At the ML-r²SCAN+U level, Bi$_{5}$Ca$_{2}$O$_{10}$ [P$\bar{1}$] shows a hole effective mass of 6 mₑ.

At the ML-r2SCAN level, a film of Ag$_{3}$Cr on a-Al$_{2}$O$_{3}$ (remark: a learned potential made the glass; this method failed a lab check) shows an effective work function of 4.1 eV.

At the ML-r2SCAN level, CaAu$_{6}$Si$_{2}$ [P4/mmm] shows an estimated VBM–CBM gap of 0.0 eV.

According to ML-HSE06 with spin–orbit coupling, In$_{0.4375}$Ga$_{0.5625}$As$_{0.625}$P$_{0.375}$/In$_{0.1875}$Al$_{0.25}$Ga$_{0.5625}$As$_{0.3125}$Sb$_{0.6875}$, strained to GaAs (001) (remark: this method failed a lab check) has a valence band offset of In$_{0.4375}$Ga$_{0.5625}$As$_{0.625}$P$_{0.375}$ with respect to In$_{0.1875}$Al$_{0.25}$Ga$_{0.5625}$As$_{0.3125}$Sb$_{0.6875}$ of -0.9 eV.

At the ML-r2SCAN level, the (110) surface of DyCoSnGePt [I4/mmm] shows a surface energy per unit area of 1.2 J m⁻².

At the ML-HSE06 with spin–orbit coupling level, In0.25Ga0.75As0.25Sb0.75/In0.1875Al0.8125Sb on GaSb(001) (remark: this method failed a lab check) shows a valence band offset of In$_{0.25}$Ga$_{0.75}$As$_{0.25}$Sb$_{0.75}$ with respect to In$_{0.1875}$Al$_{0.8125}$Sb of 0.2 eV.

According to ML-r2SCAN, a-Si–W–O–N (20.2 at.% Si, 12.4 at.% W, 47.2 at.% O and 20.2 at.% N) (remark: a learned potential made the glass) has an ε$_{s}$ of 8.

According to ML-r²SCAN with HSE06 band edges, a Cr vacancy defect in MgGaCrO$_{4}$ [Imma] (in the growth that favours it most) (remark: further charges may be stable) has a formation energy with the Fermi level at midgap of 3.6 eV.